InAs0.125P0.875/In0.1875Al0.75Ga0.0625As0.8125Sb0.1875 on InP(001)
functional: ML-HSE06 with spin–orbit coupling
remark: this method failed a lab check
band offset CBM(second layer) − CBM(first layer): 0.64 eV

junction between InAs1−xPx (x = 0.625) and Al0.75Ga0.25As0.5Sb0.5, strained to InP (001)
functional: ML-HSE06 with spin–orbit coupling
remark: this method failed a lab check
band offset CBM(second layer) − CBM(first layer): 0.88 eV

Al0.8125Ga0.1875P/AlAs0.375P0.625 on GaAs(001)
functional: ML-HSE06 with spin–orbit coupling
remark: this method failed a lab check
band offset CBM(second layer) − CBM(first layer): 0.06 eV

Zn0.4375Cd0.5625Se/In0.5Ga0.5As on AlAs0.375Sb0.625(001)
functional: ML-HSE06 with spin–orbit coupling
remark: this method failed a lab check
band offset CBM(second layer) − CBM(first layer): -0.27 eV

junction between ZnxCd1−xTe (x = 0.0625) and Hg0.5Mg0.5S0.125Se0.125Te0.75, strained to CdTe (001)
functional: ML-HSE06 with spin–orbit coupling
remark: this method failed a lab check
band offset CBM(second layer) − CBM(first layer): -0.37 eV

In0.4375Ga0.5625P/Si0.28125Ge0.71875 on GaAs(001)
functional: ML-HSE06 with spin–orbit coupling
remark: this method failed a lab check
band offset CBM(second layer) − CBM(first layer): -0.23 eV

junction between In0.375Al0.1875Ga0.4375As and AlAs1−xSbx (x = 0.1875), strained to InP (001)
functional: ML-HSE06 with spin–orbit coupling
remark: this method failed a lab check
band offset CBM(second layer) − CBM(first layer): 0.43 eV

In0.1875Al0.6875Ga0.125N/AlN on AlN(10−10)
functional: ML-HSE06 with spin–orbit coupling
remark: this method failed a lab check
band offset CBM(second layer) − CBM(first layer): 1.20 eV

junction between GaSb and ZnxCd1−xTe (x = 0.8125), strained to InP (110)
functional: ML-HSE06 with spin–orbit coupling
remark: this method failed a lab check
band offset CBM(second layer) − CBM(first layer): 0.36 eV

junction between InxGa1−xAs (x = 0.875) and In0.875Ga0.125As0.25P0.75, strained to Ge (110)
functional: ML-HSE06 with spin–orbit coupling
remark: this method failed a lab check
band offset CBM(second layer) − CBM(first layer): 0.34 eV

junction between HgxCd1−xS (x = 0.0625) and ZnxMg1−xSe (x = 0.5625), strained to GaAs (110)
functional: ML-HSE06 with spin–orbit coupling
remark: this method failed a lab check
band offset CBM(second layer) − CBM(first layer): 1.01 eV

Cd0.75Mg0.25S/Si0.75Ge0.25 on Ge(001)
functional: ML-HSE06 with spin–orbit coupling
remark: this method failed a lab check
band offset CBM(second layer) − CBM(first layer): -0.08 eV